Machine-learning estimates for materials that may not exist.

Within ML-r²SCAN+U, Ti3Ni3PbO12 (P-1) (remark: without LO-TO splitting) is found to have a highest optical phonon frequency at Γ of 772 cm⁻¹. Within ML-r²SCAN, Pd6AuIn (C2/m) is found to have a plasma energy of 4.62 eV.